Estimates from a network trained on simulations for possibly hypothetical materials (not calculations).

Calculations on In3 Mg1 Pd2 (P4/mmm) with ML-r2SCAN meta-GGA yield an elastic modulus c11 of 100 GPa. With ML-r2SCAN meta-GGA, we obtain for Ag1 Au2 N4 Pd1 (R-3m) a cohesive energy per atom with spin-orbit coupling (SOC) of 3.78 eV per atom.